Estimated by a model fitted to DFT

At the surrogate hybrid DFT (HSE06) level, the La_Si-N_Si associate in 4H-SiC in P6_3mc (remark: shallow levels aren't counted) shows a (1-/2-) level relative to the valence band maximum of 2.89 eV.